Surrogate-model predictions for known or invented materials (not calculations)

[ML-r2SCAN+rVV10] film of trigonal CaCd2P2(0001) on orthorhombic BaB2Se6(001) (remark: this method failed a lab check): work of separation = 0.35 J/m²
[ML-r2SCAN+rVV10] P-4m2 CdZnTe2(001) [zincblende (100)] on I41/amd HfSiO4(100) (remark: this method failed a lab check): work of separation = 0.45 J/m²
[ML-r2SCAN+rVV10] film of tetragonal MoB(001) on W(100) [Im-3m], lattice match 4 (remark: this method failed a lab check): work of separation = 6.09 J/m²
[ML-r2SCAN+rVV10] film of tetragonal CuGaTe2(110) on tetragonal BaTiO3(110) (remark: this method failed a lab check): work of separation = 0.87 J/m²